{"formula": "LaCo₂GeIr₂S₁₂", "sg": "Cmmm, no. 65", "xc": "ML-HSE06", "estimated band gap [eV]": 0.00}